Calculated results with some random noise added

Crystal; Symmetry; Case; Method; Remark; Result
Hf0.5Zr0.5O2 in hafnia's polar orthorhombic form, with Hf and Zr in alternate (001) planes; -; nearest-neighbor pair of carbon in place of one oxygen atom and an Al_Zr substitution; approximate HSE06; "the host may rearrange around Al_Zr–C_O(+5); Al_Zr–C_O(+5) may not be converged; the host may rearrange around Al_Zr(+1); the host may rearrange around C_O(+6); C_O(+6) may not be converged"; binding energy (positive if they attract) (Fermi level at the host's own trapped hole's level) 1.52 eV
monoclinic HfO2; P21/c; nearest-neighbour pair of substitutional N on the O site and the Sn_Hf substitutional defect; approximate HSE06; -; transition level above valence band (+4/+2) 1.52 eV
wurtzite GaN; P63mc; Ca-on-Ga substitution and Al at a site normally held by Ga side by side; approximate HSE06; -; binding energy (positive if they attract) (Al_Ga(0) + Ca_Ga(-1) → Al_Ga–Ca_Ga(-1)) 0.46 eV
cubic diamond (C); -; substitutional nitrogen on the carbon sublattice paired with a P_C substitution; approximate HSE06; -; binding energy with the Fermi level at mid-gap -0.22 eV
wurtzite AlN; -; nearest-neighbor pair of a H atom at an interstitial site and a Li atom occupying an Al site; approximate HSE06; -; thermodynamic charge transition level (0/-1) from the valence band 1.13 eV
alpha-quartz SiO2; P3221; C on Si's site next to interstitial Li; approximate HSE06; C_Si–Li_i can rearrange into a lower defect; transition level below conduction band (+1/0) 2.22 eV
β-Ga2O3; C2/m; nearest-neighbour pair of Li occupying one Ga site and a single Ti atom replacing Ga; approximate HSE06; -; stabilization energy of the pair in Li_Ga(-1) + Ti_Ga(+1) → Li_Ga–Ti_Ga(0) 0.77 eV
h-BN; P63/mmc; B on N's site next to a vacancy of N; approximate HSE06; B_N–v_N(-1) has rearranged away from the named sites; transition level for 0/-1 relative to the VBM 3.46 eV
α-Al2O3; -; Hf_Al-La_Al complex; approximate HSE06; Hf_Al–La_Al(+3) may not be converged; transition level above valence band (+3/+2) 0.06 eV
3C-SiC; -; Al on Si's site next to Al on Si's site; approximate HSE06; -; pair binding energy for a Fermi level at mid-gap -0.45 eV
InGaZnO4; P2/m; Mg in interstitial configuration [+2], ordered crystalline; approximate r2SCAN; -; kinetic barrier to long-range diffusion (along [0 1 0]) 1.23 eV
zinc-blende GaP; -; interstitial H atom with Zn substituting for Ga as its nearest neighbour; approximate HSE06; -; thermodynamic charge transition level (0/-2) from the valence band 1.9 eV
In2O3; -; -3 state of Ga_In bound to a nearest-neighbour In vacancy, bixbyite; approximate r2SCAN; -; hopping barrier for long-range diffusion (in all three dimensions) 2.39 eV
rutile SnO2; -; Si at a Sn site; approximate HSE06; -; (+1/0) level measured from the valence band maximum 0.53 eV
rutile GeO2; P42/mnm; Ga occupying one Ge site with a single Sb atom replacing Ge as its nearest neighbour; approximate HSE06; -; pair binding energy for a Fermi level at the valence band's top 0.24 eV
GaAs; -; +2 state of Ca interstitial, zinc-blende; approximate r2SCAN; -; energy barrier for diffusion (excluding formation) (in all three dimensions) 1.93 eV
Ge; -; Cu interstitial, q = +1, diamond-cubic; approximate HSE06; The lowest form's or the saddle's largest moves, in the smaller cell and then in HSE06, add up to over 0.8 Å, so HSE06's value is less sure; migration barrier (in all three dimensions) 0.36 eV
beta-Si3N4; -; C on the N sublattice next to Mg occupying one Si site; approximate HSE06; C_N–Mg_Si can rearrange into a lower defect; neutral binding energy 2.17 eV
diamond cubic Si; -; complex of In occupying one Si site and Ge at a site normally held by Si at nearest-neighbour separation; approximate HSE06; -; binding energy (positive if they attract) (Fermi level at mid-gap) 0.23 eV
wurtzite ZnO; -; substitutional Sn on the Zn site next to Cu substituting for Zn; approximate HSE06; -; Fermi-level-dependent binding energy at the conduction band's bottom 0.87 eV
ZnS; F-43m; Ru migration by the interstitial mechanism, zinc-blende, charge +2; approximate r2SCAN; "If the spin changes on the way, to 2 unpaired electrons, the barrier in r2SCAN in the smaller cell could be as low as 1.80 eV; If the spin changes on the way, to 4 unpaired electrons, the barrier in r2SCAN could be as low as 1.71 eV; If the spin changes on the way, to 4 unpaired electrons, the barrier in HSE06 could be as low as 1.87 eV"; migration barrier (in all three dimensions) 2.22 eV
monoclinic ZrO2; -; single O vacancy in the first coordination shell of a single Zr vacancy; approximate HSE06; "the host may rearrange around v_O–v_Zr(+1); the host may rearrange around v_Zr(-1); v_Zr can rearrange into a lower defect"; binding energy (positive if they attract) (v_O(+2) + v_Zr(-1) → v_O–v_Zr(+1)) 1.85 eV
MgO; Fm-3m; Ti_Mg substitutional defect immediately neighbouring the B_Mg substitutional defect; approximate HSE06; B_Mg–Ti_Mg can rearrange into a lower defect; transition level above valence band (+1/0) 5.75 eV
hexagonal La2O3; -; nitrogen on the oxygen site beside a F_O substitution; approximate HSE06; "the host may rearrange around F_O–N_O(+5); F_O–N_O(+5) may not be converged; F_O–N_O(+3) has rearranged away from the named sites; the host may rearrange around F_O–N_O(+3)"; ε(+5/+3) referenced to the valence band edge 1.43 eV